Formula	Space group	Functional	Optical dielectric constant (real part, 633 nm)
Ag6CuSe2	Fmmm	ML-r2SCAN	5.4
SiB4As3	P-43m	ML-r2SCAN	7.4
MgIn6Sn2	P4/mmm	ML-r²SCAN+rVV10	-40.3
Ag2AuGeS4	I-42m	ML-r2SCAN	4.8
Ti2CoAl	P4/mmm	ML-r2SCAN	6.5
Ti3Tc2Zn	P4/mmm	ML-r2SCAN	11.1
CaH	P4/nmm	ML-r²SCAN+rVV10	-0.6
SrBaRhSi	R3m	ML-r²SCAN+rVV10	-3.2
CaCuGa	P63/mmc	ML-r2SCAN	-11.8
NiPd4Cu5	P4/mmm	ML-r2SCAN	-9.4
Y8PSe4S3	R-3m	ML-r²SCAN+rVV10	-5.0
NiSbTe	P21/c	ML-r2SCAN	4.6
La4GeP2S	P2/m	ML-r²SCAN+rVV10	5.4
Sc3Fe2Sn4	C2/m	ML-r2SCAN	3.9
ZrPd8Sb2	C2/m	ML-r2SCAN	-0.4
TiRhAl5	P4/mmm	ML-r2SCAN	1.5
La6Ni2Rh	Immm	ML-r2SCAN	-5.4
Nb2Lu3Pt2	C2/m	ML-r2SCAN	-1.5
LaPdP	P-62m	ML-r2SCAN	13.1
Ni3Cu2Au3	I4/mmm	ML-r2SCAN	-10.0
Sc3RuSi2Ge3	Amm2	ML-r2SCAN	6.8
MgCu2Pt4	Ia-3	ML-r2SCAN	-9.3
Cu4PtIn3	P4/mmm	ML-r2SCAN	-10.8
ORu5	F-43m	ML-r2SCAN	-14.0
Y4CuAg2Al	I41/amd	ML-r2SCAN	-1.4
Ca5Ga4Ge	P4/mmm	ML-r2SCAN	-11.5
Ba2Pd6ScSn	C2/m	ML-r2SCAN	4.0
La2Ag3InGa4	P-1	ML-r2SCAN	-2.5
CaPdAs	P-62m	ML-r2SCAN	7.1
Ti3Be12Ge	P4/mmm	ML-r2SCAN	0.7
Na7TaBeSi7Pt7	Cmmm	ML-r2SCAN	1.6
CaCd2Cu2Si2	R-3m	ML-r2SCAN	9.1